Estimated by a model fitted to DFT

formula & case & functional & remark & E_C − ε(+2/+1) [eV] \\
\hline
4H-SiC & Si substituting for C directly beside a single As atom replacing C & estimated HSE06 & shallow levels aren't counted & 2.96 \\